Estimates for ideal, clean interfaces

ML-r2SCAN+rVV10 predicts that P42/nmc Nb4O5(201) on R-3m RbLaO2(0001) (remark: this method failed a lab check: work of separation) has a work of separation of 0.34 J/m2.
ML-r2SCAN+rVV10 gives rhombohedral PtTe (0001) grown on orthorhombic Ca3SiO (110) (remark: this method failed a lab check: work of separation) a work of separation of 1.36 J/m2.
ML-r2SCAN+rVV10 predicts that Cmcm HfTe5(010) on Pnma NiGe(101) has a work of separation of 0.98 J/m2.
ML-r2SCAN+rVV10 predicts that Fm-3m InTe(100) on Pnma NiSi(111) has a work of separation of 1.62 J/m2.
ML-r2SCAN+rVV10 predicts that tetragonal WB (001) grown on fcc Ag (100) has a work of separation of 2.5 J/m2.
ML-r2SCAN+rVV10 gives cubic SrTl (110) grown on hexagonal InGaO3 (11-20) (remark: this method failed a lab check: work of separation) a work of separation of 2.02 J/m2.
ML-r2SCAN+rVV10 predicts that cubic SrPd2 (110) grown on orthorhombic Ca2SnO4 (101) (remark: this method failed a lab check: work of separation) has a work of separation of 1.53 J/m2.
ML-r2SCAN+rVV10 gives Im-3m Fe(110) on P4/mbm Nb3B2(100) a work of separation of 5.06 J/m2.
ML-r2SCAN+rVV10 predicts that D022 NbGa3 (101) grown on rhombohedral NaLuS2 (10-14) (remark: this method failed a lab check: work of separation) has a work of separation of 0.88 J/m2.
ML-r2SCAN+rVV10 predicts that cubic Ir (100) grown on cubic PtAl (110) has a work of separation of 4.48 J/m2.
ML-r2SCAN+rVV10 gives orthorhombic Co2Si (101) grown on rhombohedral Sb (0001) a work of separation of 2.05 J/m2.
ML-r2SCAN+rVV10 predicts that Pmmn Ag3Sn(021) on P6/mmm YB2(10-10) has a work of separation of 2.4 J/m2.